ML estimates for materials that may not exist

Al₆Se₇ in R-3m / ML-r2SCAN / ρ·λ 46.7 ×10⁻¹⁶ Ω m²
HfVAu₄ in P4/mmm / ML-r2SCAN / ρ·λ 26.9 ×10⁻¹⁶ Ω m²
Y4Ga3Fe4Co3Si6 in I-4m2 / ML-r2SCAN / ρ·λ 37.2 ×10⁻¹⁶ Ω m²
SnGa₅ in P4/mmm / ML-r2SCAN / ρ·λ 7.1 ×10⁻¹⁶ Ω m²
SnP2 in Cmmm / ML-r2SCAN / ρ·λ 16.1 ×10⁻¹⁶ Ω m²
Ba₆Sr₃In in P2₁/m / ML-r2SCAN / ρ·λ 91 ×10⁻¹⁶ Ω m²
Pt₂RhS₆ in C2/m / ML-r²SCAN+rVV10 / ρ·λ 38.0 ×10⁻¹⁶ Ω m²
Hf₆MnPt₂ in Amm2 / ML-r2SCAN / ρ·λ 21.4 ×10⁻¹⁶ Ω m²
SnGeSi2 in P2/m / ML-r2SCAN / ρ·λ 165 ×10⁻¹⁶ Ω m²
Fe2Ca8Sn in C2/m / ML-r2SCAN / ρ·λ 50.4 ×10⁻¹⁶ Ω m²
Y6VTe8 in Fm-3m / ML-r2SCAN / ρ·λ 39.2 ×10⁻¹⁶ Ω m²
Zr₂Ni₃AgB₂ in P3m1 / ML-r2SCAN / ρ·λ 19.1 ×10⁻¹⁶ Ω m²
Zr₆MnPt₂ in Amm2 / ML-r2SCAN / ρ·λ 22.1 ×10⁻¹⁶ Ω m²
NbFe₆Al₆ in Immm / ML-r2SCAN / ρ·λ 20.6 ×10⁻¹⁶ Ω m²
Al2Ga2FePd2 in R-3m / ML-r2SCAN / ρ·λ 19.0 ×10⁻¹⁶ Ω m²
SrAuAg₄In₂ in R-3m / ML-r2SCAN / ρ·λ 13.6 ×10⁻¹⁶ Ω m²
RuSi₄In₅ in P4/mmm / ML-r2SCAN / ρ·λ 14.1 ×10⁻¹⁶ Ω m²
Ca₇Mn₉Pt in Immm / ML-r2SCAN / ρ·λ 40.4 ×10⁻¹⁶ Ω m²
NdYbSe₃ in Cmcm / ML-r2SCAN / ρ·λ 252 ×10⁻¹⁶ Ω m²
HfZn₃AsPt₆ in P-3m1 / ML-r2SCAN / ρ·λ 17.3 ×10⁻¹⁶ Ω m²
CaAg₅Ga₇ in Imm2 / ML-r2SCAN / ρ·λ 17.1 ×10⁻¹⁶ Ω m²
LaZn₃Ga₄ in P4/mmm / ML-r2SCAN / ρ·λ 17.1 ×10⁻¹⁶ Ω m²
Mg5ZnIn6 in Immm / ML-r2SCAN / ρ·λ 9.5 ×10⁻¹⁶ Ω m²
Ag₂Au₈Zn in C2/m / ML-r2SCAN / ρ·λ 11.0 ×10⁻¹⁶ Ω m²
CdInBiTe in P2/m / ML-r²SCAN+rVV10 / ρ·λ 616 ×10⁻¹⁶ Ω m²
Ca₃YSe₄ in Cmmm / ML-r²SCAN+rVV10 / ρ·λ 28.8 ×10⁻¹⁶ Ω m²
IrPt₂ in C2/m / ML-r2SCAN / ρ·λ 5.88 ×10⁻¹⁶ Ω m²
Ba₂Ti₄Sb₇Te₃As₃ in P4/nmm / ML-r²SCAN+rVV10 / ρ·λ 33.6 ×10⁻¹⁶ Ω m²
Sc₃Th₂Au₃ in Immm / ML-r2SCAN / ρ·λ 15.3 ×10⁻¹⁶ Ω m²
Sr4Al3Sn in Pmm2 / ML-r2SCAN / ρ·λ 35.5 ×10⁻¹⁶ Ω m²
CuAu₃Fe₈ in Fmmm / ML-r2SCAN / ρ·λ 11.1 ×10⁻¹⁶ Ω m²
ScTi₂Ru₅B₂ in P4/mbm / ML-r2SCAN / ρ·λ 13.1 ×10⁻¹⁶ Ω m²